Estimated by a model fitted to DFT

1. tetragonal WB(001) deposited on rhombohedral Sb2Te3(0001): ML-estimated r2SCAN+rVV10 (remark: this method failed a lab check: work of separation) work of separation (WoS) 0.9 J m⁻²
2. hexagonal close-packed Os(10-11) deposited on hexagonal Na3Sb(0001): ML-estimated r2SCAN+rVV10 (remark: this method failed a lab check: work of separation) work of separation (WoS) 1.5 J m⁻²
3. orthorhombic ScGe(010) deposited on hexagonal Hf5Ge3(10-10): ML-estimated r2SCAN+rVV10 work of separation (WoS) 2.8 J m⁻²
4. cubic SrS(100) deposited on rhombohedral CrCl3(0001): ML-estimated r2SCAN+rVV10 work of separation (WoS) 0.3 J m⁻²
5. D03 LaMg3(100) deposited on cubic ScPt3(100): ML-estimated r2SCAN+rVV10 work of separation (WoS) 3.7 J m⁻²
6. tetragonal SrNb4O6(001) deposited on cubic V3Si(100): ML-estimated r2SCAN+rVV10 work of separation (WoS) 1.8 J m⁻²
7. rhombohedral B13C2(01-12) deposited on face-centered cubic Al(100): ML-estimated r2SCAN+rVV10 work of separation (WoS) 3 J m⁻²
8. FeB-type ZrGe(110) deposited on cubic perovskite RbCaF3(110): ML-estimated r2SCAN+rVV10 (remark: this method failed a lab check: work of separation) work of separation (WoS) 1.1 J m⁻²
9. CsCl-type YAg(111) deposited on rhombohedral RbLaSe2(0001): ML-estimated r2SCAN+rVV10 (remark: this method failed a lab check: work of separation) work of separation (WoS) 0.3 J m⁻²
10. hexagonal ZrB2(11-20) deposited on CuAu-type NbIr(100): ML-estimated r2SCAN+rVV10 work of separation (WoS) 4.9 J m⁻²
11. P4/mbm V3B2(110) on I4/mmm In(101): ML-estimated r2SCAN+rVV10 work of separation (WoS) 3 J m⁻²
12. chalcopyrite-type ZnSnSb2(110) deposited on tetragonal HgCdTe2(100) [zincblende (110)]: ML-estimated r2SCAN+rVV10 work of separation (WoS) 0.9 J m⁻²
13. orthorhombic HfSi(110) deposited on monoclinic InTaO4(110): ML-estimated r2SCAN+rVV10 (remark: this method failed a lab check: work of separation) work of separation (WoS) 2.3 J m⁻²
14. Sb(0001) in contact with anatase-structured TiO2(001): ML-estimated r2SCAN+rVV10 (remark: this method failed a lab check: a work of adhesion's change between two substrates) interfacial cleavage energy 0.3 J m⁻²
15. R-3m PdCoO2(0001) on P21/c LaVO4(001): ML-estimated r2SCAN+rVV10 (remark: this method failed a lab check: work of separation) work of separation (WoS) 1.6 J m⁻²
16. Ni(111) in contact with Al-terminated AlB2(0001): ML-estimated r2SCAN+rVV10 (remark: this method has passed no lab check, and failed one on pairs that react) interfacial cleavage energy 4.8 J m⁻²
17. cubic FeCo(110) deposited on tetragonal CuAl2(211): ML-estimated r2SCAN+rVV10 work of separation (WoS) 4.1 J m⁻²
18. P-Ti3AlC(110) deposited on hexagonal Co(10-10): ML-estimated r2SCAN+rVV10 work of separation (WoS) 5.3 J m⁻²
19. I4/mmm Pt2Si(101) on P63/mmc ScTe(10-13): ML-estimated r2SCAN+rVV10 work of separation (WoS) 2.7 J m⁻²
20. Pnma FeB(001) on Pm-3m HoTl(111): ML-estimated r2SCAN+rVV10 work of separation (WoS) 2.7 J m⁻²
21. cubic Ir(111) deposited on monoclinic NbTe2(10-1): ML-estimated r2SCAN+rVV10 work of separation (WoS) 1.7 J m⁻²
22. cubic CoGa(110) deposited on hexagonal CaIn2P2(0001): ML-estimated r2SCAN+rVV10 (remark: this method failed a lab check: work of separation) work of separation (WoS) 2.1 J m⁻²
23. hexagonal ScB2(0001) deposited on tetragonal NiF2(100): ML-estimated r2SCAN+rVV10 (remark: this method failed a lab check: work of separation) work of separation (WoS) 1.6 J m⁻²
24. cubic ZrMo2(110) deposited on cubic LaRu2(100): ML-estimated r2SCAN+rVV10 work of separation (WoS) 4.6 J m⁻²
25. pyrochlore Bi2Ru2O7(110) deposited on cubic SrTl(110): ML-estimated r2SCAN+rVV10 work of separation (WoS) 2.4 J m⁻²
26. fcc Cu(100) deposited on tetragonal MgAs4(100): ML-estimated r2SCAN+rVV10 (remark: this method failed a lab check: work of separation) work of separation (WoS) 1.5 J m⁻²
27. tetragonal Ba2CaWO6(001) deposited on rhombohedral CuAlO2(01-12): ML-estimated r2SCAN+rVV10 work of separation (WoS) 1.6 J m⁻²
28. Fm-3m KI(100) on Cmc21 Bi2SiO5(100): ML-estimated r2SCAN+rVV10 work of separation (WoS) 0.4 J m⁻²
29. F-43m SiC(110) on I4/mmm Ba2PbO4(001): ML-estimated r2SCAN+rVV10 work of separation (WoS) 2.7 J m⁻²
30. C2/m CoGe(001) on Aem2 Ta3S2(010): ML-estimated r2SCAN+rVV10 work of separation (WoS) 1.4 J m⁻²
31. body-centered cubic K(110) deposited on face-centered cubic Th(111): ML-estimated r2SCAN+rVV10 work of separation (WoS) 0.6 J m⁻²
32. hexagonal NbN(10-12) deposited on orthorhombic Ba3P4(010): ML-estimated r2SCAN+rVV10 (remark: this method failed a lab check: work of separation) work of separation (WoS) 2 J m⁻²